Surrogate-model predictions

ML-r2SCAN+rVV10 run on tetragonal TiAlN2(001) [rock salt (100)]/trigonal Ge2As2Te5(0001) (remark: this method failed a lab check: work of separation) finished: work of separation = 1.13 J/m²
ML-r2SCAN+rVV10 run on Fm-3m Ni(100) on Pbcn V2C(110) finished: work of separation = 5 J/m²
ML-r2SCAN+rVV10 run on FeSi-type PdGa(100)/CrB-type NiB(111) finished: work of separation = 2.2 J/m²
ML-r2SCAN+rVV10 run on α-Al(100)/tetragonal CoPt(001) finished: work of separation = 5.04 J/m²
ML-r2SCAN+rVV10 run on tetragonal FePt(101)/body-centered cubic Nb(100) finished: work of separation = 4.23 J/m²
ML-r2SCAN+rVV10 run on Fd-3m YIr2(100) on Fm-3m Au(100) finished: work of separation = 3.39 J/m²
ML-r2SCAN+rVV10 run on R-3 Mo3Te4(10-11) on Pnma Nb2C(100) finished: work of separation = 2.32 J/m²
ML-r2SCAN+rVV10 run on rhombohedral Sb(0001)/monoclinic As2Te3(001) (remark: this method failed a lab check: work of separation) finished: work of separation = 0.33 J/m²
ML-r2SCAN+rVV10 run on cubic TiC(100)/orthorhombic Ba2PdF6(100) (remark: this method failed a lab check: work of separation) finished: work of separation = 1.09 J/m²
ML-r2SCAN+rVV10 run on hexagonal MoC(10-10)/orthorhombic ZrPtGe(001) finished: work of separation = 3.82 J/m²
ML-r2SCAN+rVV10 run on cubic ThN(100)/tetragonal VNi3(001) finished: work of separation = 3.53 J/m²
ML-r2SCAN+rVV10 run on P63/mmc Ti(10-10) on I41/a BaWO4(001) (remark: this method failed a lab check: work of separation) finished: work of separation = 1.84 J/m²
ML-r2SCAN+rVV10 run on P4/nmm CaHBr(001) on P-31m BaSb2O6(10-12) finished: work of separation = 0.46 J/m²
ML-r2SCAN+rVV10 run on body-centered cubic Nb(110)/CrSi2-type TaGe2(10-11) finished: work of separation = 3.63 J/m²
ML-r2SCAN+rVV10 run on Im-3m W(100) on Pnnm RuSb2(101) (remark: this method failed a lab check: work of separation) finished: work of separation = 3.58 J/m²
ML-r2SCAN+rVV10 run on tetragonal BaS3(100)/rhombohedral RbLuSe2(0001) finished: work of separation = 0.5 J/m²
ML-r2SCAN+rVV10 run on Fe(110) deposited on GaPO4(01−12) (remark: this method failed a lab check: a work of adhesion's change between two substrates) finished: work of separation = 1.73 J/m²
ML-r2SCAN+rVV10 run on cubic NaCl(100)/tetragonal Cu2ZnSnSe4(100) finished: work of separation = 0.17 J/m²
ML-r2SCAN+rVV10 run on K(110) on N-ended TaN(0001) (tungsten carbide structure) (remark: this method has passed no lab check, and failed one on pairs that react) finished: work of separation = 2.01 J/m²
ML-r2SCAN+rVV10 run on hexagonal InN(11-20)/tetragonal AlInAs2(001) [zincblende (100)] finished: work of separation = 1.57 J/m²
ML-r2SCAN+rVV10 run on antiperovskite Ti3AlC(111)/cubic Ti2C(111) finished: work of separation = 6.05 J/m²
ML-r2SCAN+rVV10 run on cubic AlSb(111)B/trigonal AlPO4(0001) finished: work of separation = 0.75 J/m²
ML-r2SCAN+rVV10 run on L12 ScRh3(100)/rhombohedral CaGa2As2(10-14) (remark: this method failed a lab check: work of separation) finished: work of separation = 3.13 J/m²
ML-r2SCAN+rVV10 run on tetragonal Mo5Si3(110)/cubic TiIr3(110) finished: work of separation = 5.64 J/m²